Estimated by a model fitted to DFT

Formula; Functional; Remark; Work of separation [J/m²]
half-Heusler ThNiSn(110) deposited on monoclinic InNbO₄(110); ML-estimated r2SCAN+rVV10; -; 2.01
Bi(0001) on MgCO3(10−14) (calcite structure); ML-estimated r2SCAN+rVV10; this method failed a lab check: a work of adhesion's change between two substrates; 0.26